formula  functional  remark  rigid work of separation [J m-2]
crystalline Hf3TiC4 on amorphous HfO2  ML-DFT (r2SCAN)  a learned potential made the glass  1.9